Crystal & Space group & System & Functional & Remark & Result \\
\hline
TaN(110)–single-layer ZrSe₂ interface & - & - & ML-r²SCAN+rVV10 with HSE06 band edges & this method failed a lab check & n-type SBH 0.25 eV \\
HfN(100)–single-layer PdSe₂ interface & - & - & ML-r²SCAN+rVV10 with HSE06 band edges & this method failed a lab check & n-type SBH 1.00 eV \\
C5 Hf1 Ta5 Zn1 & Cmmm & - & ML-r²SCAN & - & ΔE_f -0.65 eV atom⁻¹ \\
CaRu2Sb2 & P4/nmm & - & ML-r²SCAN & - & ħω_p 3.45 eV \\
amorphous SiO₂/HfO₂ interface modified by an oxide layer of 75 at.% Bi and 25 at.% Ce on a cation basis & - & - & ML-r²SCAN & a learned potential made the glass; this method failed a lab check; the HfO2 is largely crystalline & ΔVt -0.640 V \\
Ir3 La6 Ni1(101̄) slab & P2₁/m & - & ML-RPBE & - & energy of hydrogen adsorption with the revised Perdew–Burke–Ernzerhof (RPBE) functional -0.58 eV \\
Ba8 C16 I2 N2 O2 & P2₁/c & - & ML-r²SCAN+rVV10 & - & conduction-band effective mass 1.20 m_e \\
cubic double perovskite Ba₂ZnUO₆(110) slab & - & - & an ML model of the study of adsorption in HSE06 (starting from r²SCAN's structures) & - & nitrogen adsorption energy calculated with the HSE06 hybrid functional 2.34 eV \\
Bi2 Ni4 Se1 Sn1 & P1 & - & ML-r²SCAN+rVV10 & - & predicted electronic band gap 0.00 eV \\
TiPdGe deposited on AlGaN₂(0001) & - & - & ML-r²SCAN & - & specific interfacial energy 0.03 J/m² \\
C₁₆H₁₆N₄O₄ & P1̄ & - & ML-r²SCAN+rVV10 & - & conduction-band effective mass 4.3 m_e \\
RhF3 & R-3c & S on F's site & ML-DD-RSH-CAM & further charges may be stable & acceptor ionization energy (0/-1) 3.78 eV \\
Na2AuF & P4/mmm & - & ML-r²SCAN & - & ΔE_f -1.53 eV atom⁻¹ \\
Sc1 Te1 Ti1 & P6₃/mmc & - & ML-r²SCAN & - & bulk elastic modulus 84 GPa \\
GaN/amorphous Si₀.₆Y₀.₄O₁.₁N₀.₄₇ interface & - & - & ML-r²SCAN with hybrid band edges & a learned potential made the glass; this method failed a lab check & electron injection barrier 2.39 eV \\
ordered Cs₀.₅Rb₀.₅NbV₂O₈ & C2/m & - & ML-r²SCAN & - & static relative permittivity 20.0 \\
a-HfO₂-Sc₂O₃-SiO₂ (molar ratio 71.4:9.9:18.7) & - & - & ML-r²SCAN with HSE06's shift & a learned potential made the glass; this method failed a lab check & predicted optical band gap (Tauc) 5.63 eV \\
AuRh14Sb & P4/mmm & - & ML-r²SCAN & - & predicted electronic band gap 0.00 eV \\
CoAl(110)/C(0001) (graphite structure) interface & - & - & ML-r²SCAN+rVV10 & this method failed a lab check & work of separation 0.39 J/m² \\
B1 Ba1 Sc1 Se4 & P2₁/m & Vac(Se)[0], Se-rich & ML-r²SCAN & - & energy of formation 2.58 eV \\
amorphous SiO₂/HfO₂ interface modified by an oxide layer of 50 at.% Gd and 50 at.% Sr on a cation basis & - & - & ML-r²SCAN & a learned potential made the glass; this method failed a lab check; the HfO2 is largely crystalline & ΔVt -0.859 V \\
Au & Fm-3m & dilute Se solute & ML-r²SCAN & - & solution energy relative to the elemental solute 1.04 eV \\
ordered Ba₀.₅Ca₀.₅MnBi₂Pd & Cm & - & ML-r²SCAN & - & ΔE_f -0.57 eV atom⁻¹ \\
Al(100)–single-layer SnSe interface & - & - & ML-r²SCAN+rVV10 & - & unrelaxed work of adhesion 0.59 J/m² \\